Estimated by a model fitted to DFT

* θ-aluminium oxide [C2/m], Mg–C defect pair (Mg_Al–C_Al): ML-hybrid DFT (HSE06) (remark: shallow levels aren't counted) ε(0/1+) − E_v 0.83 eV
* 4H-carborundum, vacancy–Au defect pair (V_Si–Au_C): ML-estimated hybrid DFT (HSE06) binding energy E_b ((Au_C-V_Si)^{2-} formed from Au_C^{1-} + V_Si^{1-}, positive means attraction) 3.77 eV
* titanium(IV) oxide (TiO2) [I4_1/amd], Sb interstitial migration, anatase, charge state -1: surrogate DFT (r2SCAN) migration barrier 1.03 eV
* monoclinic ZrO2 [P21/c], Mo on Zr's site next to Ti on Zr's site: ML-estimated hybrid DFT (HSE06) binding energy E_b (Fermi level at the host's own trapped hole's level, positive means attraction) -0.06 eV